Estimated by a model fitted to DFT

formula, functional, remark, work per unit area to separate the interface into two free surfaces [J/m2]
chalcopyrite AgAlTe2(101)/half-Heusler TmNiSb(110) stack, ML-r2SCAN+rVV10, -, 1.3
hexagonal Cr2AlC(0001)/foordite SnNb2O6(100) stack, ML-r2SCAN+rVV10, this method failed a lab check: work of separation, 1.5